Predictions of a model fitted to DFT for known or invented materials (not first-principles results):

a-Ga–Ge–Se–S (13 at.% Ga, 6 at.% Ge, 7 at.% Se and 74 at.% S)
functional: an ML model of a learned potential
density: 2.6 g/cc